{"compound": "melt-quenched amorphous HfO₂-Al₂O₃-TiO₂ (molar ratio 73.4:13:13.6)", "method": "ML-r²SCAN with HSE06's shift", "remark": "a learned potential made the glass; this method failed a lab check", "predicted Tauc gap [eV]": 4.33}
{"compound": "melt-quenched amorphous HfO₂-Al₂O₃-GeO₂-B₂O₃ (molar ratio 46.2:16.7:25.6:11.5)", "method": "ML-r²SCAN with HSE06's shift", "remark": "a learned potential made the glass; this method failed a lab check", "predicted Tauc gap [eV]": 5.52}
{"compound": "amorphous Hf43Al30Zr14Si13 oxide", "method": "ML-r²SCAN with HSE06's shift", "remark": "a learned potential made the glass; this method failed a lab check", "predicted Tauc gap [eV]": 5.57}
{"compound": "melt-quenched amorphous SrO-ZrO₂ (molar ratio 66:34)", "method": "ML-r²SCAN with HSE06's shift", "remark": "a learned potential made the glass; this method failed a lab check", "predicted Tauc gap [eV]": 4.85}
{"compound": "melt-quenched amorphous SiO₂-K₂O-B₂O₃-Na₂O (molar ratio 57.1:23.6:15.7:3.6)", "method": "ML-r²SCAN with HSE06's shift", "remark": "a learned potential made the glass; this method failed a lab check", "predicted Tauc gap [eV]": 6.08}
{"compound": "melt-quenched amorphous Te₅₁W₃₄Se₁₅", "method": "ML-r²SCAN with HSE06's shift", "remark": "a learned potential made the glass; this method failed a lab check", "predicted Tauc gap [eV]": 1.40}
{"compound": "amorphous Hf59Ni32Ta9 oxide", "method": "ML-r²SCAN with HSE06's shift", "remark": "a learned potential made the glass; this method failed a lab check", "predicted Tauc gap [eV]": 4.75}
{"compound": "amorphous Te53Se47", "method": "ML-r²SCAN with HSE06's shift", "remark": "a learned potential made the glass; this method failed a lab check", "predicted Tauc gap [eV]": 0.69}
{"compound": "melt-quenched amorphous BaO-SiO₂ (molar ratio 63:37)", "method": "ML-r²SCAN with HSE06's shift", "remark": "a learned potential made the glass; this method failed a lab check", "predicted Tauc gap [eV]": 5.19}
{"compound": "melt-quenched amorphous La₂O₃-Bi₂O₃ (molar ratio 79:21)", "method": "ML-r²SCAN with HSE06's shift", "remark": "a learned potential made the glass; this method failed a lab check", "predicted Tauc gap [eV]": 3.52}
{"compound": "amorphous Ta61Hf23Zr11Nb5 oxide", "method": "ML-r²SCAN with HSE06's shift", "remark": "a learned potential made the glass; this method failed a lab check", "predicted Tauc gap [eV]": 4.65}
{"compound": "amorphous Ba89Co11 oxide", "method": "ML-r²SCAN with HSE06's shift", "remark": "a learned potential made the glass; this method failed a lab check", "predicted Tauc gap [eV]": 3.45}